compound	symmetry	case	method	remark	result
cubic KI(100) on trigonal La2O3(0001)	-	-	ML-r²SCAN+rVV10	-	shortest distance across 2.8 Å
Zr2Ni2Au2InAl	P-4m2	-	ML-r2SCAN meta-GGA	-	mean interband ε2 from 800 to 2500 nm 29
Tm2IrSi3	P6/mmm	-	ML-r2SCAN meta-GGA	probably metallic, and in good metals electrons carry most of the heat	minimum lattice thermal conductivity 0.9 W/(m K)
Sr4MgZn12In	R3	-	ML-r2SCAN meta-GGA	-	interband ε2 (1.5 eV) 28
BaCoGa	P21/m	-	ML-r²SCAN+rVV10	-	transverse sound speed 1.5 km/s
CsAgZrSe3	P21/m	-	ML-HSE06 hybrid DFT	-	predicted band gap with spin-orbit coupling 1.2 eV
Sr3Y2Si3O12	Ia-3d	-	ML-r²SCAN + spin-orbit coupling	-	valence spin splitting 0.0 meV
C4In2N	I41/amd	neutral vacancy on the N sublattice (VN), N-rich	ML-r2SCAN meta-GGA	-	change of net moment 0.1 μB